Estimated by a model fitted to DFT

Formula & System & Theory & Result \\
\hline
silicon & Cu(i) in charge state +2 & estimated r2SCAN & energy barrier for diffusion (excluding formation) 0.29 eV \\
HfO2 & N on interstitial sites [+3], polar orthorhombic & surrogate r2SCAN & diffusion barrier 0.94 eV \\